Estimated by a model fitted to DFT

ML-estimated r2SCAN+rVV10 run on La (111) deposited on YF₃ (111) (β-YF3 type) (remark: this method failed a lab check: a work of adhesion's change between two substrates) finished: work of separation W_sep = 1 J m-2
ML-estimated r2SCAN+rVV10 run on I41/amd Sn(101) on Fm-3m ThO2(111) (remark: this method failed a lab check: work of separation) finished: work of separation W_sep = 0.5 J m-2